A fitted model's guesses (not calculations).

Al3TlRbCs3S8 in C2 by ML-DFT-r2SCAN => conduction-band effective mass 1.20 m_e
interface of In0.375Ga0.625As0.375Sb0.625 with InAlP (68.75% In), (001) orientation, at the in-plane lattice constant of In0.875Ga0.125As by ML-HSE06 + SOC (remark: this method failed a lab check) => CBM of In0.6875Al0.3125P relative to In0.375Ga0.625As0.375Sb0.625 0.34 eV
In3Sr8N8 in C2/m, (20-1) surface plane by ML-DFT-r2SCAN => workfunction 2.78 eV
glassy Si0.49Mg0.31Y0.2O1.59 by an ML model of a learned potential => density ρ 3.18 g/cm^3
glassy La0.57Hf0.31Si0.12O1.715 by ML-r²SCAN with HSE06's shift (remark: a learned potential made the glass; this method failed a lab check) => estimated Tauc gap 5.50 eV
NaCrAs4O12 in C2/c by ML-r²SCAN+U => estimated band gap E_g 2.69 eV
glassy silicon magnesium oxynitride (Mg/(Si+Mg) = 0.3, N/(N+O) = 0.22) by ML-r²SCAN+rVV10 (remark: a learned potential made the glass) => density ρ 2.70 g/cm^3
Pb(111) in contact with TiAl-ended Ti3AlN(111) (antiperovskite structure) by ML-r²SCAN+rVV10 (remark: this method failed a lab check) => separation work 2.25 J m⁻²
Fe5VHf4 in P4/mmm by ML-DFT-r2SCAN => plasma energy 3.46 eV
BeHg3Te4 in P-43m, Hg on Be's site, in the growth that favours it most by ML-r²SCAN+rVV10 with HSE06 band edges (remark: further charges may be stable) => ΔH_f (E_F = E_VBM + E_g/2) -0.01 eV
NdP3O9·3H2O in P-6 by ML-DFT-r2SCAN => conduction-band effective mass 0.54 m_e
Ag3Pd4Zr2 in P-3m1 by ML-DFT-r2SCAN => plasma energy 3.80 eV
Rh4TiSc in F-43m, pair of Sc_Ti and Ti_Sc antisite defects, charge: 0 by ML-DFT-r2SCAN => E_f (close antisite pair) -0.17 eV
GaIn2Y in P4/mmm, (201) surface plane by ML-DFT-r2SCAN => workfunction 3.86 eV
Mo2Cr2V7 in C2/m, (201) surface plane by ML-DFT-r2SCAN => workfunction 3.95 eV
HfO2/crystalline Mo3WC4 interface, interfacial oxygen 7 nm⁻² by ML-DFT-r2SCAN (remark: a learned potential made the glass; this method failed a lab check) => effective metal work function 4.55 eV